Machine-learning estimates, not calculations

## bixbyite In2O3 (space group Ia-3), fluorine atom at an interstitial site beside manganese in place of one indium atom
ML-predicted HSE06 results
energy lowering upon pairing, Mn_In(+1) + F_i(0) → Mn_In–F_i(+1): 0.58 eV

## 3C-SiC, complex of a C_Si substitution and interstitial K
estimated HSE06 results
binding energy of the neutral pair: 0.41 eV